Ge2In3La3Ni (space group P-62m, no. 189)
functional: ML-r2SCAN
R at λ = 450 nm: 53.9 %

AlCr18Ga2Zn15 (space group I-4m2, no. 119)
functional: ML-r2SCAN
R at λ = 450 nm: 51.4 %

Cr2O2Sb3 (space group Pmma, no. 51)
functional: ML-r2SCAN+rVV10
R at λ = 450 nm: 47.4 %

HfW2Ni2 (space group P4/mbm)
functional: ML-r2SCAN
R at λ = 450 nm: 52.7 %

CuHg2 (space group P6/mmm, no. 191)
functional: ML-r2SCAN
R at λ = 450 nm: 67.2 %

La2U (space group Fd-3m, no. 227)
functional: ML-r2SCAN
R at λ = 450 nm: 67.8 %

Ag2Al5Sb4 (space group P2/m, no. 10)
functional: ML-r2SCAN
R at λ = 450 nm: 54.1 %

GaLa2MgSr (space group P4/mmm, no. 123)
functional: ML-r2SCAN
R at λ = 450 nm: 56.5 %

La2Rh2Sn (space group C2/c, no. 15)
functional: ML-r2SCAN
R at λ = 450 nm: 49.1 %

Bi9Gd3Li12Ni20S6 (space group P3m1, no. 156)
functional: ML-r2SCAN
R at λ = 450 nm: 41.8 %

La2Mg4Pt3Si2 (space group Cmmm, no. 65)
functional: ML-r2SCAN
R at λ = 450 nm: 45.8 %

SrPt3Ge4 (space group Pmma)
functional: ML-r2SCAN
R at λ = 450 nm: 49.2 %

In4MnPd3Pt5 (space group P3m1, no. 156)
functional: ML-r2SCAN
R at λ = 450 nm: 48.9 %

Ba3Ga2Ni7 (space group R-3m, no. 166)
functional: ML-r2SCAN
R at λ = 450 nm: 47.8 %

Ge2Ni5Si (space group I4/mmm, no. 139)
functional: ML-r2SCAN
R at λ = 450 nm: 51.2 %

AgCu8Sc2 (space group P4/mmm, no. 123)
functional: ML-r2SCAN
R at λ = 450 nm: 51.9 %

In6Mo7 (space group R-3m, no. 166)
functional: ML-r2SCAN
R at λ = 450 nm: 56.5 %

Ca3La9Pt2W (space group P-3)
functional: ML-r2SCAN
R at λ = 450 nm: 50.8 %

Mn2Pt4Zn3 (space group C2)
functional: ML-r2SCAN
R at λ = 450 nm: 54.4 %

Ag3Au4Mn2 (space group C2/m, no. 12)
functional: ML-r2SCAN
R at λ = 450 nm: 52.0 %

Y2PoPtIn3Ge2 (space group Amm2)
functional: ML-r2SCAN
R at λ = 450 nm: 56.3 %

La3N4Ni7 (space group I4/m, no. 87)
functional: ML-r2SCAN
R at λ = 450 nm: 40.9 %

AlGa3Mg2Pd2Y2 (space group P-4m2, no. 115)
functional: ML-r2SCAN
R at λ = 450 nm: 45.4 %

gold dioxide (AuO2) (space group I4/mmm, no. 139)
functional: ML-r2SCAN
R at λ = 450 nm: 29.8 %

AuS4Y2 (space group Fd-3m, no. 227)
functional: ML-r2SCAN
R at λ = 450 nm: 20.0 %

HfRu2Ga4 (space group I4/mmm)
functional: ML-r2SCAN
R at λ = 450 nm: 45.8 %

In3Li3Mg2 (space group P-4m2, no. 115)
functional: ML-r2SCAN
R at λ = 450 nm: 70.8 %

CGa2Mg6N (space group P4/mmm, no. 123)
functional: ML-r2SCAN
R at λ = 450 nm: 43.2 %

Ge4Pt3RhSc2 (space group P-4m2, no. 115)
functional: ML-r2SCAN
R at λ = 450 nm: 48.3 %

Mg14TaY (space group Amm2, no. 38)
functional: ML-r2SCAN
R at λ = 450 nm: 74.2 %

Ba4LiPb3S4 (space group P1, no. 1)
functional: ML-r2SCAN
R at λ = 450 nm: 28.3 %

Ba2CaRh (space group Cmcm, no. 63)
functional: ML-r2SCAN+rVV10
R at λ = 450 nm: 47.6 %